Approximate values: calculated results with some random noise added.

In approximate r2SCAN+rVV10 with HSE06 band edges, the conduction band lineup (K2PtS2 measured from Cu2ZnGeSe4) associated with orthorhombic K2PtS2(011) on tetragonal Cu2ZnGeSe4(001) is 0.6 eV.
Evaluating the Wad (unrelaxed) for 1L GeSe/RuO2(110) (remark: the sheet didn't stay whole) with approximate r2SCAN+rVV10 gives about 2.34 J m⁻².
Approximate hybrid DFT (HSE06) | O_i at the Si0.5Ge0.5/Si(110) heterointerface (1.19×10¹⁴ cm⁻²) (remark: the alloy is an ordered stand-in) | change in the band discontinuities (Si0.5Ge0.5 minus silicon) | about -0.01 eV
In the approximate r2SCAN+rVV10 with HSE06 band edges description of cubic LaN(100) on tetragonal AgTcO4(001), the conduction band lineup (LaN measured from AgTcO4) is about -0.08 eV.
For Si0.9375Ge0.0625/Ge, pseudomorphic on Si0.5Ge0.5(110), approximate HSE06 + SOC gives the conduction band lineup (Ge measured from Si0.9375Ge0.0625) as about 0.35 eV.
What does approximate hybrid DFT (HSE06) give for the (-/2-) level relative to the valence band maximum of the vacancy-O pair (V_N–O_N) in disilicon dinitride oxide (Cmc21, #36)? about 5.2 eV.
